Surrogate-model predictions

## tetragonal CrO2(101)/orthorhombic Pd3Te2(010)
ML-predicted r²SCAN+rVV10 results
ideal work of separation: 1.15 J/m2

## B1 LaBi(100)/tetragonal PrOBr(001)
ML-predicted r²SCAN+rVV10 results
remark: this method failed a lab check: work of separation
ideal work of separation: 0.29 J/m2